Machine-learning estimates, not calculations

When the Re_Hf-Ta_Hf complex in monoclinic HfO2 is calculated with ML-predicted HSE06 (remark: shallow levels aren't counted), the +1/0 level below the conduction band minimum is 1.28 eV.

When interstitial Cr paired with interstitial Li at nearest-neighbour distance in wurtzite GaN [P63mc] is calculated with ML-predicted HSE06 (remark: shallow levels aren't counted), the distance of the +4/+3 level below the conduction band is 3.04 eV.

We ran estimated HSE06 on the Si_Zr-Cl_i complex in monoclinic ZrO2 [P21/c] (remark: shallow levels aren't counted) and found that its +2/+1 transition level relative to the CBM (downward) is 4.61 eV.